| Formula | Symmetry | Method | Resistivity at 300 K [μΩ cm] |
|---|---|---|---|
| SrHg₃ | Imm2 | ML-DFT (r2SCAN) | 44.9 |
| BaRh₂B₂ | Fddd | ML-DFT (r2SCAN) | 40.7 |
| Tc₂O | P3̄1m | ML-DFT (PBEsol) | 42.6 |
| La₃Ni₄Ga₄ | I4/m | ML-DFT (r2SCAN) | 90 |